Estimates, from a fitted model

# ML-estimated E_g [electronvolts]; ML-estimated enthalpy of formation [eV atom⁻¹]; ML-estimated characteristic Debye temperature [K]; ML-estimated high-frequency permittivity; ML-estimated volume per atom [Å³/atom]
BaTbAgO3: 3.23, -2.64, 280, 4.42, 17.68
Sr3In2(PO4)4: 4.35, -2.81, 420, 2.88, 12.93
CsY2CuSe4: 1.65, -1.74, 220, 6.0, 27.0
SrCaSiS4: 3.91, -1.81, 310, 4.57, 23.7
Ba1.724H2.447Cl0.8F0.2: 3.25, -1.37, 250, 3.73, 20.7
Na0.95InAg0.05O2: 3.52, -1.88, 440, 3.55, 12.35
Ni0.8Zn0.2O: 3.74, -1.36, 560, 4.95, 9.28
Sr0.15Ca0.35TaO3: 4.12, -3.24, 450, 4.44, 12.58